{"compound": "Li6Ga3Si4As2Ir4", "space_group": "P4/nmm, tetragonal", "method": "ML-DFT-r2SCAN", "estimated bandgap [eV]": 0.00}
{"compound": "amorphous Si0.89Y0.11O1.274N0.448", "method": "ML-DFT-r2SCAN", "remark": "a learned potential made the glass", "form. energy [eV atom⁻¹]": -2.43}
{"compound": "monolayer MoTe2 on Re(10-10)", "method": "ML-r²SCAN+rVV10", "unrelaxed W_sep [J/m²]": 1.61}
{"compound": "Cu4SnP10", "space_group": "R3m", "system": "O on P's site", "method": "ML-r²SCAN with HSE06 band edges", "remark": "further charges may be stable", "(0/1-) thermodynamic transition level above the valence band edge [eV]": 1.04}
{"compound": "Hf on GaN(10-10)", "method": "ML-DFT-r2SCAN", "interfacial energy [J/m²]": -2.57}
{"compound": "Y3ScSn2Se4", "space_group": "P4/nmm", "method": "ML-DFT-r2SCAN", "estimated bandgap [eV]": 0.00}
{"compound": "amorphous S49Ti39Ta12 oxide", "method": "ML-r²SCAN+rVV10", "remark": "a learned potential made the glass", "modulus of elasticity [GPa]": 64}
{"compound": "zirconium vanadium nickel arsenide Zr2VNi4As4", "space_group": "Pm, monoclinic", "system": "(10-2)-oriented surface", "method": "ML-r²SCAN+rVV10", "surface energy [J/m²]": 1.72}
{"compound": "LaOF (100) [P4/nmm]/MgTi2O5 (001) [Cmcm] interface", "method": "ML-r²SCAN+rVV10 with HSE06 band edges", "barrier height for holes going from LaOF to MgTi2O5 [eV]": 0.19}
{"compound": "KTaO3/BaSnO3 on SrTiO3(001)", "method": "an ML model of a dielectric-dependent hybrid+SOC", "remark": "this method failed a lab check", "barrier height for holes going from KTaO3 to BaSnO3 [eV]": 0.22}
{"compound": "crystalline Ta3Ru on top of HfO2", "method": "ML-DFT-r2SCAN", "remark": "a learned potential made the glass; this method failed a lab check", "gate electrode EWF [eV]": 3.85}
{"compound": "Ir(111) on MoN(10−11) (δ-MoN structure)", "method": "ML-r²SCAN+rVV10", "remark": "this method failed a lab check", "work of separation W_sep [J/m²]": 4.08}